Surrogate-model predictions

## Pnma Sr2Ge(001) on Pnma SrCaSn(001)
surrogate r²SCAN+rVV10 results
interfacial work of separation: 1.4 J/m2

## Pt2B(0001) (P6_3/mmc) on La(0001) (P6_3/mmc)
surrogate r²SCAN+rVV10 results
interfacial work of separation: 3.6 J/m2

## TiRu(100) (Pm-3m) on AuSn(0001) (P6_3/mmc)
surrogate r²SCAN+rVV10 results
interfacial work of separation: 3.6 J/m2

## Imma BaAg2(011) on Pm-3m TiRe(100)
surrogate r²SCAN+rVV10 results
interfacial work of separation: 2.4 J/m2

## NbB2(10-11) (P6/mmm) on TiN(100) (Fm-3m)
surrogate r²SCAN+rVV10 results
interfacial work of separation: 1.9 J/m2

## SiTe2(01-11) (P-3m1) on HfIr3(100) (Pm-3m)
surrogate r²SCAN+rVV10 results
interfacial work of separation: 4.1 J/m2

## HfSi(210) (Pnma) on MgSb2O6(001) (P4_2/mnm)
surrogate r²SCAN+rVV10 results
remark: this method failed a lab check: work of separation
interfacial work of separation: 3.4 J/m2

## YIr2(111) (Fd-3m) on K2S(111) (Fm-3m)
surrogate r²SCAN+rVV10 results
remark: this method failed a lab check: work of separation
interfacial work of separation: 1.5 J/m2